Estimated by a model fitted to DFT

Calculations on a trigonal SrGeTeO6(0001)/rhombohedral Ga2O3(0001) junction with ML-r2SCAN+rVV10 yield a work of separation of 1.08 J/m^2.